Every entry in this file is a machine-learned estimate of what the listed functional would return, not a calculated or measured result. Some random noise has been added.

We consider rhodium(001) in contact with orthorhombic perovskite-structured lanthanum scandate (100) across an interface containing F at 6.6 atoms per nm² (remark: not checked against measurements), for which the ML-estimated r2SCAN impurity-modified work of separation is 1.8 J/m².
Here the relaxed work of separation for silver(111) on matlockite-structured lanthanum oxybromide (001) with Mn at a coverage of 0.33 ML where the two meet (remark: this method failed a lab check: a work of adhesion's change between two substrates) is given by ML-estimated r2SCAN+rVV10 as 0.5 J/m².
The work of separation (relaxed, with the impurity staying on whichever surface gives the lower energy) for nickel monoaluminide (110) deposited over B at 2.9 atoms per nm² on anti-CdI2-structured tantalum hemicarbide (01-12) (remark: not checked against measurements), according to ML-estimated r2SCAN, is 2.9 J/m².
We report the ML-estimated r2SCAN impurity-modified work of separation for lead(111) on Ta-ended 211 MAX-structured Ta2AlC(0001) with P at 0.86 monolayer coverage trapped beneath the film (remark: not checked against measurements) as 0.54 J/m².
